# Estimates from a network trained on simulations for known or invented materials (not calculations)

We ran ML-r2SCAN on Sr$_2$BiVO$_6$ (Cmc2$_1$) (remark: without LO-TO splitting) and found that its top zone-centre optical mode is 868 cm⁻¹. When TlCoRhO$_4$ (Pmmn) is calculated with ML-r2SCAN (remark: without LO-TO splitting), the top zone-centre optical mode is 603 cm⁻¹. We ran ML-r2SCAN on SrAuPO5 (P3121) (remark: without LO-TO splitting) and found that its top zone-centre optical mode is 1079 cm⁻¹. When SbO(PO4) (Pna21) is calculated with ML-r2SCAN (remark: without LO-TO splitting), the top zone-centre optical mode is 1178 cm⁻¹. We ran ML-r2SCAN+U on Sn$_3$MoF$_9$ (Cc) (remark: without LO-TO splitting) and found that its top zone-centre optical mode is 537 cm⁻¹. We ran ML-B3LYP on Zr2TiO6 (C2) (remark: without LO-TO splitting) and found that its top zone-centre optical mode is 789 cm⁻¹. When Ba$_{13}$Ge$_3$MoS$_{16}$ (I4mm) is calculated with ML-r2SCAN (remark: without LO-TO splitting), the top zone-centre optical mode is 325 cm⁻¹. When Ge4ON3 (Pm-3m) is calculated with ML-r2SCAN (remark: without LO-TO splitting), the top zone-centre optical mode is 457 cm⁻¹. When Co$_3$Ge$_2$S$_2$ (R-3m) is calculated with ML-r2SCAN (remark: without LO-TO splitting), the top zone-centre optical mode is 428 cm⁻¹. When Ba7OTe6 (R-3) is calculated with ML-r2SCAN+rVV10 (remark: without LO-TO splitting), the top zone-centre optical mode is 240 cm⁻¹. We ran ML-r2SCAN+U on Sr$_3$AlRhO$_6$ (R-3c) (remark: without LO-TO splitting) and found that its top zone-centre optical mode is 660 cm⁻¹. We ran ML-r2SCAN on TaScCd2Se6 (P21/c) (remark: without LO-TO splitting) and found that its top zone-centre optical mode is 270 cm⁻¹. We ran ML-r2SCAN+rVV10 on ordered In$_{0.125}$Al$_{0.875}$Sb (F-43m) (remark: without LO-TO splitting) and found that its top zone-centre optical mode is 332 cm⁻¹. When MnCu(PO4)2 (P21/m) is calculated with ML-r2SCAN+U (remark: without LO-TO splitting), the top zone-centre optical mode is 1182 cm⁻¹. We ran ML-r2SCAN+U on Rb$_2$NiCl$_6$ (Fm-3m) (remark: without LO-TO splitting) and found that its top zone-centre optical mode is 342 cm⁻¹. When Y$_2$ScMnO$_6$ (P2$_1$/m) is calculated with ML-r2SCAN+U (remark: without LO-TO splitting), the top zone-centre optical mode is 687 cm⁻¹. We ran ML-r2SCAN on TaON (tantalum oxide nitride) (P2$_1$/c) (remark: without LO-TO splitting) and found that its top zone-centre optical mode is 843 cm⁻¹. We ran ML-r2SCAN on stannite Ag$_2$ZnSiS$_4$ (remark: without LO-TO splitting) and found that its top zone-centre optical mode is 506 cm⁻¹. We ran ML-r2SCAN+rVV10 on KCdSb (P4/nmm) (remark: without LO-TO splitting) and found that its top zone-centre optical mode is 153 cm⁻¹. When SmY3Al2Ge6 (P-1) is calculated with ML-r2SCAN (remark: without LO-TO splitting), the top zone-centre optical mode is 312 cm⁻¹. We ran ML-r2SCAN on Cu5S3 (R-3m) (remark: without LO-TO splitting) and found that its top zone-centre optical mode is 376 cm⁻¹. We ran ML-r2SCAN+U on La$_2$CoO$_5$ (P1) (remark: without LO-TO splitting) and found that its top zone-centre optical mode is 708 cm⁻¹. When La$_2$YMgSiN$_5$ (Cc) is calculated with ML-r2SCAN+rVV10 (remark: without LO-TO splitting), the top zone-centre optical mode is 833 cm⁻¹. When monoclinic Rb$_2$KScF$_6$ is calculated with ML-r2SCAN (remark: without LO-TO splitting), the top zone-centre optical mode is 527 cm⁻¹.